Please note that all values here are machine-learned estimates of the indicated method's results, not actual calculations or measurements. Some random noise has been added.

Going by ML-estimated r2SCAN, the work of separation (relaxed separated slabs minus the joined interface, per unit area, with the impurity on its preferred side) for Pd(111) on X2 oxyorthosilicate-type Y2SiO5(001) with 8.3 atoms/nm² of N between them (remark: not checked against measurements) should be 0.22 J/m².
For reference, the ML-estimated HSE06 pair binding strength (energy by which the neutral pair lies below its separate neutral constituents) for a single Ba atom replacing W directly beside Bi on the W sublattice in bulk 2H-WS2 is 0.7 eV.
We report the ML-estimated HSE06 pair stabilization energy (energy saved by combining two neutral defects into a neutral complex) for the 1NN complex of Li occupying one Si site with N at an interstitial site in Si (Fd-3m) as 2.39 eV.
System: a complex of the Na_i defect and substitutional S on the P site at nearest-neighbour separation in zinc-blende InP; functional: ML-estimated HSE06; neutral-pair binding energy: 0.46 eV.
As for the 1NN complex of the Ni-on-Ge substitution with substitutional Al on the Ge site in SiGe (F-43m), the defect binding energy (pair and separate parts all uncharged, positive means bound) with ML-estimated HSE06 comes out at 0.2 eV.
The relaxed interfacial work of separation for the La(111)/B-ended CuAl2-type Ta2B(001) interface after the addition of 5.2 O atoms per square nanometre (remark: this method has passed no lab check, and failed one on pairs that react), according to ML-estimated r2SCAN+rVV10, is 2.3 J/m².
For Ge containing interstitial Ru and a single N interstitial as nearest neighbours, the neutral-pair binding energy (positive when the pair is more stable than its separate neutral parts) expected from ML-estimated HSE06 is 1.76 eV.
ML-estimated HSE06 defect-pair binding energy for Bi on the O sublattice and one Sc atom in an interstitial position side by side in litharge-type SnO (remark: all defects neutral): 0.3 eV.
Next is an interstitial N atom at the plane of contact between HfRh3 and Si(111) (remark: an idealized interface), where ML-estimated r2SCAN puts the segregation energy (energy change on moving the dopant from inside the semiconductor to its most stable interface site) at -1.1 eV.
Going by ML-estimated HSE06, the neutral-state binding energy for one Pd atom in place of a host Si atom paired with O at an interstitial site at nearest-neighbour distance in Si (Fd-3m) should be about 0.50 eV.
Evaluating the best-site segregation energy for the S-on-Ge substitution where Sc5Pb3 meets Ge(001) (remark: an idealized interface) with ML-estimated r2SCAN gives -3.5 eV.
Note that the ML-estimated HSE06 neutral-pair binding energy for the 1NN complex of interstitial Cl with the Al_i defect in anatase TiO2 is 3.56 eV.
[ML-estimated HSE06] The binding energy for Au substituting for Ge with one Se atom in place of a host Ge atom as its nearest neighbour in SiGe, ordered as zinc blende (the real alloy is random) (remark: all defects neutral) is 1.3 eV.
For the nearest-neighbour pair of interstitial Pt and Cl at a site normally held by P in GaP (F-43m), we find the ML-estimated HSE06 binding energy (cost of moving the two defects far apart, all species neutral) to be 1.21 eV.
We consider rhombohedral oxyfluoride-type YOF(0001) coated with CuAu(101), with an amount of H equivalent to 0.89 ML at the boundary (remark: not checked against measurements), for which the ML-estimated r2SCAN relaxed separation work (lower of the values for leaving the impurity on the film or on the substrate) is about 0.1 J/m².
In the case of S substituting for C paired with Au occupying one Si site at nearest-neighbour distance in 4H-SiC, the binding energy (energy released when two neutral defects form a neutral pair) from ML-estimated HSE06 is 3.8 eV.
